Estimated by a model fitted to DFT

According to ML-predicted HSE06, P on the O site next to an extra, interstitial Cl atom in monoclinic ZrO2 has a Fermi-level-dependent binding energy at the conduction band's bottom of 0.28 eV. At the ML-estimated r2SCAN level, Pt_N + V_N complex in TaN (P-6m2) (WC-type) shows a migration enthalpy of 5.01 eV. According to surrogate HSE06, Cl on N's site next to Mn on Al's site in wurtzite AlN has a binding energy (positive if they attract) (Cl_N(+2) + Mn_Al(+1) → Cl_N–Mn_Al(+3)) of -0.73 eV. At the ML-estimated r2SCAN level, diffusing H interstitials in charge state +1 in LaAlO3 (rhombohedral) shows a rate-limiting migration barrier of 0.5 eV.